Surrogate-model predictions

Q: What does surrogate DFT (r2SCAN) give for Mnᵢ migration in polar orthorhombic HfO₂ (q=+2)?
A: The migration barrier is 2.71 eV.

Q: What does ML-DFT (r2SCAN) give for vacancy-assisted diffusion of substitutional Ni on Ti sites in anatase TiO₂ (q=+2)?
A: The migration barrier is 2.35 eV.

Task: estimate the ML-estimated DFT (r2SCAN) result for As migration by the vacancy mechanism in C (Fd-3m) (diamond-cubic, on C's site, paired with a vacancy of C, charge +2).
Answer: migration barrier 8.19 eV

Task: estimate the ML-predicted hybrid DFT (HSE06) result for Feᵢ migration in bixbyite Sc₂O₃ (q=+3).
Answer: migration barrier 1.53 eV

Task: estimate the ML-DFT (r2SCAN) result for vacancy-assisted diffusion of substitutional Fe on Sn sites in rutile SnO₂ (q=-5).
Answer: migration barrier 2.14 eV

Task: estimate the surrogate hybrid DFT (HSE06) result for Ge migration by the vacancy mechanism in CaF2 (Fm-3m) (fluorite-type, on Ca's site, paired with a vacancy of Ca, charge -2).
Answer: migration barrier 1.67 eV

Task: estimate the estimated hybrid DFT (HSE06) result for S migration by the interstitial mechanism in InP (F-43m) (zinc-blende, charge -2).
Answer: migration barrier 1.15 eV

Q: What does ML-hybrid DFT (HSE06) give for Tiᵢ migration in zinc-blende ZnS (q=+1)?
A: The migration barrier is 1.34 eV.

Task: estimate the estimated DFT (r2SCAN) result for Zrᵢ migration in rhombohedral LaAlO₃ (q=+4).
Answer: migration barrier 2.93 eV

Task: estimate the ML-predicted DFT (r2SCAN) result for vacancy-assisted diffusion of substitutional Pd on C sites in rock-salt TiC.
Answer: migration barrier 4.57 eV

Q: What does surrogate DFT (r2SCAN) give for Asᵢ migration in bulk 2H-WSe₂ (q=0)?
A: The migration barrier is 0.82 eV.

Task: estimate the ML-DFT (r2SCAN) result for O migration by the interstitial mechanism in SiC (F-43m) (3C, charge -2).
Answer: migration barrier 2.99 eV

Task: estimate the ML-DFT (r2SCAN) result for W migration by the interstitial mechanism in InGaZnO4 (P2/m) (ordered crystalline, charge +3).
Answer: migration barrier 1.24 eV

Q: What does ML-estimated DFT (r2SCAN) give for Arᵢ migration in bixbyite Y₂O₃ (q=0)?
A: The migration barrier is 1.35 eV.

Task: estimate the ML-estimated DFT (r2SCAN) result for Baᵢ migration in β-Ga₂O₃ (q=+2).
Answer: migration barrier 1.02 eV

Task: estimate the ML-hybrid DFT (HSE06) result for vacancy-assisted diffusion of substitutional Cd on Ga sites in wurtzite GaN (q=-4).
Answer: migration barrier 2.25 eV